Properties predicted by machine learning for possibly hypothetical materials (not calculations)

* C2/m Lu2Si2O7(010) on Pmc21 AlGaN2(100) [wurtzite (11-20)]: ML-r²SCAN+rVV10 with HSE06 band edges hole barrier from Lu2Si2O7 into AlGaN2 -1.7 eV
* BaCa7Mg8V2NiO22 (P1): ML-r²SCAN+U estimated VBM–CBM gap 1.6 eV